Estimated by a model fitted to DFT

Calculations on a complex of a Zr self-interstitial and Lu substituting for Zr in monoclinic ZrO<sub>2</sub> (space group P2<sub>1</sub>/c) with ML-HSE06 (remark: shallow levels aren't counted) yield a (-1/-2) double acceptor level above the valence band of 5.15 eV.

With ML-HSE06, we obtain for a complex of a C self-interstitial and Cu substituting for C in 4H-SiC (remark: shallow levels aren't counted) a (+3/+2) triple donor level above the valence band of 0.05 eV.